Within an ML model of the study of a defect (r2SCAN+rVV10, against HSE06's band edges), S on the Cl site (SCl) in Cl8 Mg3 Tl2 (C2/m) (remark: further charges may be stable) is found to have an E$_{f}$(defect) at E$_{F}$ = (E$_{V}$ + E$_{C}$)/2 for the most favorable chemical potentials of 0.43 eV.

Interstitial O in BaMnPoO6 (P312) (in the growth that favours it most) was studied in ML-r2SCAN with HSE06 band edges (remark: further charges may be stable), where its E$_{form}$ (E$_{F}$ at midgap) equals 2.01 eV.

Within ML-r2SCAN with HSE06 band edges, F on S's site in AgAlP2S6 (Fdd2) (in the growth that favours it most) (remark: further charges may be stable) is found to have an E$_{form}$ (E$_{F}$ at midgap) of 1.41 eV.

Within ML-r2SCAN+rVV10 with HSE06 band edges, vanadium on the In site in In2 Mo1 O10 Te2 (P2$_{1}$/c) (in the growth that favours it most) (remark: further charges may be stable) is found to have an E$_{form}$ (E$_{F}$ at midgap) of 0.51 eV.

Within ML-r2SCAN with HSE06 band edges, interstitial S in BaLu2S4 (Cmcm) (in the growth that favours it most) (remark: further charges may be stable) is found to have an E$_{form}$ (E$_{F}$ at midgap) of 1.31 eV.

Within ML-r2SCAN with HSE06 band edges, a vacancy on the Al sublattice (VAl) in Al1 As2 Tl1 (I$\bar{4}$2d) (in the growth that favours it most) (remark: further charges may be stable) is found to have an E$_{form}$ (E$_{F}$ at midgap) of 1.96 eV.

P on the Al site (PAl) in Al2 O5 Sr2 (C2/m) was studied in an ML model of the study of a defect (r2SCAN, against HSE06's band edges) (remark: further charges may be stable), where its E$_{f}$(defect) at E$_{F}$ = (E$_{V}$ + E$_{C}$)/2 for the most favorable chemical potentials equals 0.57 eV.

Within ML-r2SCAN with HSE06 band edges, Nb on the Ti site (NbTi) in K2 O3 Ti1 (Cmcm) (in the growth that favours it most) (remark: further charges may be stable) is found to have an E$_{form}$ (E$_{F}$ at midgap) of -0.33 eV.

Fe on the Sc site (FeSc) in Ba6 Li1 S6 Sc1 Te4 (P$\bar{3}$) was studied in an ML model of the study of a defect (r2SCAN+rVV10, against HSE06's band edges) (remark: further charges may be stable), where its E$_{f}$(defect) at E$_{F}$ = (E$_{V}$ + E$_{C}$)/2 for the most favorable chemical potentials equals 0.72 eV.

A vacancy on the O sublattice (VO) in O4 S3 Sc4 (Amm2) (in the growth that favours it most) was studied in ML-r2SCAN+rVV10 with HSE06 band edges (remark: further charges may be stable), where its E$_{form}$ (E$_{F}$ at midgap) equals 1.40 eV.

Within ML-r2SCAN with HSE06 band edges, Ga on the Ba site (GaBa) in As1 Ba1 Ga1 O5 (C2/c) (in the growth that favours it most) (remark: further charges may be stable) is found to have an E$_{form}$ (E$_{F}$ at midgap) of 2.22 eV.

Within ML-r2SCAN with HSE06 band edges, N on O's site in MgCd7O8 (P3m1) (in the growth that favours it most) (remark: further charges may be stable) is found to have an E$_{form}$ (E$_{F}$ at midgap) of 3.20 eV.

Interstitial Cd (Cd$_{i}$) in In1 O4 P1 (Cmcm) (in the growth that favours it most) was studied in ML-r2SCAN with HSE06 band edges (remark: further charges may be stable), where its E$_{form}$ (E$_{F}$ at midgap) equals 0.56 eV.

Within an ML model of the study of a defect (r2SCAN+rVV10, against HSE06's band edges, with one trapped carrier's self-interaction removed), K on Ba's site in BaHgO2 (P6322) (remark: further charges may be stable) is found to have an E$_{f}$(defect) at E$_{F}$ = (E$_{V}$ + E$_{C}$)/2 for the most favorable chemical potentials of 0.49 eV.

Within an ML model of the study of a defect (r2SCAN+rVV10, against HSE06's band edges, with one trapped carrier's self-interaction removed), Al on the Cu site (AlCu) in Cu1 K4 O2 Rb1 Se1 (P4/mmm) (remark: further charges may be stable) is found to have an E$_{f}$(defect) at E$_{F}$ = (E$_{V}$ + E$_{C}$)/2 for the most favorable chemical potentials of 4.05 eV.

Within ML-r2SCAN with HSE06 band edges, O on S's site in ErTeS2 (Pnma) (in the growth that favours it most) (remark: further charges may be stable) is found to have an E$_{form}$ (E$_{F}$ at midgap) of 1.13 eV.

Within ML-r2SCAN with HSE06 band edges, Mo on the Ti site (MoTi) in O8 Pd2 Th1 Ti1 (Pmma) (in the growth that favours it most) (remark: further charges may be stable) is found to have an E$_{form}$ (E$_{F}$ at midgap) of 0.22 eV.

Mg on the O site (MgO) in Li2 O2 Pd1 (Immm) (in the growth that favours it most) was studied in ML-r2SCAN with HSE06 band edges (remark: further charges may be stable), where its E$_{form}$ (E$_{F}$ at midgap) equals 4.99 eV.

C on the O site (CO) in Ce1 O2 (Fm$\bar{3}$m) (in the growth that favours it most) was studied in ML-r2SCAN with HSE06 band edges (remark: further charges may be stable), where its E$_{form}$ (E$_{F}$ at midgap) equals 4.70 eV.

Within an ML model of the study of a defect (r2SCAN+rVV10, against HSE06's band edges), Ir on the As site (IrAs) in As1 S2 (C2/m) (remark: further charges may be stable) is found to have an E$_{f}$(defect) at E$_{F}$ = (E$_{V}$ + E$_{C}$)/2 for the most favorable chemical potentials of 1.43 eV.

Interstitial Fe (Fe$_{i}$) in As2 Pd1 Sr3 (Pnma) was studied in an ML model of the study of a defect (r2SCAN+rVV10, against HSE06's band edges) (remark: further charges may be stable), where its E$_{f}$(defect) at E$_{F}$ = (E$_{V}$ + E$_{C}$)/2 for the most favorable chemical potentials equals 2.30 eV.

Within ML-r2SCAN+rVV10 with HSE06 band edges, a vacancy on the S sublattice (VS) in C$_{30}$H$_{40}$S$_{2}$ (P$\bar{1}$) (in the growth that favours it most) (remark: further charges may be stable) is found to have an E$_{form}$ (E$_{F}$ at midgap) of 0.79 eV.

Within ML-r2SCAN+rVV10 with HSE06 band edges, Se on the Te site (SeTe) in Ca3 Se1 Te2 (Immm) (in the growth that favours it most) (remark: further charges may be stable) is found to have an E$_{form}$ (E$_{F}$ at midgap) of 0.00 eV.

Within ML-r2SCAN+rVV10 with HSE06 band edges, Ag on the Ga site (AgGa) in Ga4 Ge1 Sb2 Te1 (I$\bar{4}$2m) (in the growth that favours it most) (remark: further charges may be stable) is found to have an E$_{form}$ (E$_{F}$ at midgap) of 1.39 eV.